Machine-learning estimates for materials that may not exist:

[ML-r2SCAN with hybrid band edges] a-GaO1.09N0.27/Si interface (remark: a learned potential made the glass; this method failed a lab check): electron injection barrier = -0.65 eV
[an ML model of a dielectric-dependent hybrid with spin–orbit coupling] interface of β-Al0.25In0.5Ga1.25O3 with β-In0.25Ga1.75O3 (substrate: β-Al0.75Ga1.25O3(001)) (remark: this method failed a lab check): VBO (β-Al0.25In0.5Ga1.25O3 − β-In0.25Ga1.75O3) = 0.20 eV
[ML-r²SCAN] LaAlO3 in Fm-3m: ε(0) = 27.9
[ML-r2SCAN+rVV10] amorphous titanium silicon boron oxynitride (Si/(Ti+Si+B) = 0.22, B/(Ti+Si+B) = 0.08, N/(N+O) = 0.05) (remark: a learned potential made the glass): Young's modulus = 100 GPa
[ML-r²SCAN] Al2RhTa in Fmm2, No. 42: ω_p = 2.88 eV
[ML-r2SCAN+rVV10] amorphous La82Cu18 oxide (remark: a learned potential made the glass): Young's modulus = 78 GPa
[ML-r2SCAN+rVV10 with HSE06 band edges] La10Se19 in P42/n, No. 86, arsenic substitutional on selenium, in the growth that favours it most (remark: further charges may be stable): defect formation energy E^f for a mid-gap Fermi level = 0.32 eV
[ML-r2SCAN+rVV10] amorphous Ge0.57Te0.19Se0.24 (remark: a learned potential made the glass): formation energy E_f = 0.01 eV/atom